These calculated values have been blurred a little, so none is exact.

In the approximate HSE06 description of the germanium–vacancy pair moving on the tin sublattice in rutile tin dioxide (P4₂/mnm, no. 136, -4 charge state) (remark: r2SCAN's barrier changed by -0.31 eV from the smaller supercell to the larger, so it may not be converged in the cell's size), the migration barrier (in all three dimensions) is about 2.7 eV.
Here the migration barrier (along [0 0 1]) for interstitial beryllium (Beᵢ) diffusion in monoclinic zirconia (P2₁/c, no. 14, +2 charge state) is given by approximate HSE06 as 0.54 eV.
This section concerns interstitial germanium (Geᵢ) diffusion in 4H-silicon carbide (P6₃mc, no. 186, +2 charge state), whose migration barrier (within the (0 0 1) plane) in approximate HSE06 is 2.13 eV.
Next is interstitial magnesium (Mgᵢ) diffusion in garnet YAG (Ia3̄d, no. 230, +2 charge state), where approximate HSE06 puts the migration barrier (in all three dimensions) at about 0.4 eV.
For interstitial nitrogen (Nᵢ) diffusion in zircon-type hafnium silicate (I4₁/amd, no. 141, -3 charge state), we find the approximate r2SCAN migration barrier (along [0 1 0]) to be about 1.90 eV.
System: interstitial tin (Snᵢ) diffusion in diamond-cubic carbon (Fd3̄m, no. 227, neutral, unpaired electrons: 2) (remark: If the spin changes on the way, to 0 unpaired electrons, the barrier in r2SCAN could be as low as 5.76 eV; If the spin changes on the way, to 0 unpaired electrons, the barrier in HSE06 could be as low as 5.79 eV; In r2SCAN, in the smaller cell, this record's own spin lies at only 5.92 eV at the highest saddle of the path with 0 unpaired electrons); functional: approximate HSE06; migration barrier (in all three dimensions): about 7.0 eV.
For Zr migration by the interstitial mechanism in HfO2 (P21/c, monoclinic, charge +4), approximate r2SCAN gives the migration barrier (along [1 0 0]) as 2.2 eV.
For interstitial bromine (Brᵢ) diffusion in α-quartz silica (P3₂21, no. 154, -1 charge state) (remark: The lowest form's or the saddle's largest moves, in the smaller cell and then in HSE06, add up to over 0.8 Å, so HSE06's value is less sure), the approximate r2SCAN migration barrier (along [0 0 1]) is 0.03 eV.
Within the approximate HSE06 approximation, the migration barrier (along [0 0 1]) for Br migration by the interstitial mechanism in SnO2 (P42/mnm, rutile, charge +1) takes the value about 1.28 eV.
Approximate HSE06 | interstitial tin (Snᵢ) diffusion in wurtzite zinc oxide (P6₃mc, no. 186, +4 charge state) (remark: r2SCAN's barrier changed by +0.32 eV from the smaller supercell to the larger, so it may not be converged in the cell's size; In r2SCAN another form that isn't compact lies up to 0.3 eV below the one that the barrier counts from) | migration barrier (within the (0 0 1) plane) | about 1.69 eV
Approximate r2SCAN puts the migration barrier (within the (0 0 1) plane) for interstitial lanthanum (Laᵢ) diffusion in tetragonal tin monoxide (P4/nmm, no. 129, +3 charge state) (remark: In r2SCAN a form with the displaced host atom further from the guest, or the host further rearranged, lies up to 0.3 eV below the lowest compact form) at about 1.7 eV.
System: interstitial manganese (Mnᵢ) diffusion in bulk 2H-tungsten diselenide (P6₃/mmc, no. 194, +2 charge state, unpaired electrons: 5); functional: approximate HSE06; migration barrier (within the (0 0 1) plane): 0.62 eV.
Next is interstitial tantalum (Taᵢ) diffusion in β-silicon nitride (P6₃/m, no. 176, +2 charge state, unpaired electrons: 3), where approximate r2SCAN puts the migration barrier (along [0 0 1]) at about 1.80 eV.
Within approximate r2SCAN, the migration barrier (in all three dimensions) for Hf migration by the vacancy mechanism in GaSb (F-43m, zinc-blende, on Ga's site, paired with a vacancy of Ga, charge -2) (remark: At the lowest form or the saddle a carrier is only weakly bound, and spreads over much of the supercell) comes to 1.6 eV.
The approximate r2SCAN data give the migration barrier (in all three dimensions) for Zn migration by the interstitial mechanism in TiO2 (I41/amd, anatase, charge +2) as 0.1 eV.
Q: What is the approximate r2SCAN migration barrier (along [0 0 1]) for interstitial chlorine (Clᵢ) diffusion in orthorhombic disilicon dinitride oxide (Cmc2₁, no. 36, -1 charge state)? A: 0.71 eV.
At the approximate HSE06 level, the migration barrier (within the (0 0 1) plane) for interstitial tin (Snᵢ) diffusion in wurtzite gallium nitride (P6₃mc, no. 186, +4 charge state) (remark: In r2SCAN a form with the displaced host atom further from the guest, or the host further rearranged, lies up to 0.5 eV below the lowest compact form) is 1.74 eV.
